Surrogate-model predictions

LaRh₂ (110) [Fd3̄m] with a MnIr (110) [P4/mmm] overlayer | surrogate r²SCAN+rVV10 | separation work: 3.79 J m⁻²
F-43m CdS(110) on P63/mmc K3P(10-10) | surrogate r²SCAN+rVV10 | separation work: 0.64 J m⁻²
Cs₂PtCl₆ (100) [Fm3̄m] with an Ag₂BaSnSe₄ (001) [I222] overlayer | surrogate r²SCAN+rVV10 | separation work: 0.28 J m⁻²
NaInS₂ (101̄4) [R3̄m] with a Ta₅Ge₃ (110) [I4/mcm] overlayer | surrogate r²SCAN+rVV10 (remark: this method failed a lab check: work of separation) | separation work: 2 J m⁻²
KO (111) [Cmce] with a WSi₂ (101) [I4/mmm] overlayer | surrogate r²SCAN+rVV10 (remark: this method failed a lab check: work of separation) | separation work: 0.68 J m⁻²
Pnma Ca2GeO4(100) on Fm-3m CaO(100) | surrogate r²SCAN+rVV10 | separation work: 1.03 J m⁻²
Fe (110) [Im3̄m] with a PtCoO₂ (011̄2) [R3̄m] overlayer | surrogate r²SCAN+rVV10 | separation work: 3.49 J m⁻²
Ba₂ZrO₄ (110) [I4/mmm] with a PrPt₂ (111) [Fd3̄m] overlayer | surrogate r²SCAN+rVV10 (remark: this method failed a lab check: work of separation) | separation work: 1.58 J m⁻²
HfSi (001) [Pnma] with a TaSe₃ (101̄) [P2₁/m] overlayer | surrogate r²SCAN+rVV10 | separation work: 0.96 J m⁻²
Ta₃B₂ (111) [P4/mbm] with a Co₂Si (101) [Pnma] overlayer | surrogate r²SCAN+rVV10 | separation work: 5.46 J m⁻²
P6/mmm LaCu2(0001) on Pnma TiSi(001) | surrogate r²SCAN+rVV10 | separation work: 2.85 J m⁻²
Cmcm Nb2B3(010) on Pm-3m YAg(110) | surrogate r²SCAN+rVV10 | separation work: 2.9 J m⁻²
Ga₂O₃ (011̄2) [R3̄c] with a ScRh₃ (110) [Pm3̄m] overlayer | surrogate r²SCAN+rVV10 (remark: this method failed a lab check: work of separation) | separation work: 2.42 J m⁻²
RuB₂ (001) [Pmmn] with a TbZn (100) [Pm3̄m] overlayer | surrogate r²SCAN+rVV10 | separation work: 4.01 J m⁻²
AgInSe₂ (101) [I4̄2d] with a Nb₃B₂ (110) [P4/mbm] overlayer | surrogate r²SCAN+rVV10 (remark: this method failed a lab check: work of separation) | separation work: 2.93 J m⁻²
YbIn (100) [Pm3̄m] with an Y₃Ge₅ (001) [Fdd2] overlayer | surrogate r²SCAN+rVV10 | separation work: 1.99 J m⁻²
Co₂MnGa (110) [Fm3̄m] with a Na (110) [Im3̄m] overlayer | surrogate r²SCAN+rVV10 | separation work: 1.44 J m⁻²
MgF₂ (100) [P4₂/mnm] with a ScPtSb (110) [F4̄3m] overlayer | surrogate r²SCAN+rVV10 | separation work: 0.56 J m⁻²
NaNO₃ (101̄1) [R3̄c] with a MoO₂ (101) [P4₂/mnm] overlayer | surrogate r²SCAN+rVV10 (remark: this method failed a lab check: work of separation) | separation work: 1 J m⁻²
WC (101̄0) [P6̄m2] with a LaRu₂ (110) [Fd3̄m] overlayer | surrogate r²SCAN+rVV10 | separation work: 4.35 J m⁻²
I-4 Ni3P(110) on Pm-3m Sc3InN(100) | surrogate r²SCAN+rVV10 | separation work: 3.05 J m⁻²
Pm-3m TbHg(111) on Pnma MgB4(001) | surrogate r²SCAN+rVV10 (remark: this method failed a lab check: work of separation) | separation work: 2.61 J m⁻²
LaOS (201) [Cmce] with a GeO₂ (100) [P4₂/mnm] overlayer | surrogate r²SCAN+rVV10 | separation work: 0.94 J m⁻²
Pnma Ru2Si(001) on Pnma PtSi(101) | surrogate r²SCAN+rVV10 | separation work: 3.44 J m⁻²